At the ML-r2SCAN+rVV10 with HSE06 band edges level, monolayer Bi<sub>2</sub>Te<sub>3</sub> in contact with In(001) (remark: this method failed a lab check) shows a Schottky barrier to the conduction band of -0.75 eV.